| compound | space group | case | theory | electron effective mass m* [m_0] |
|---|---|---|---|---|
| RbLiTiSe3 | P21/m | - | ML-r2SCAN+rVV10 | 1.66 |
| Ac2NCl3 | Ibam | - | ML-r2SCAN+rVV10 | 0.60 |
| Na2Li2Ca8BiSb3O4 | Pmmm, #47 | carriers: both | ML-HSE06 with spin-orbit coupling where it matters, over all directions | 0.264 |
| Li2LaPuO6 | R-3, #148 | - | ML-r2SCAN | 11.4 |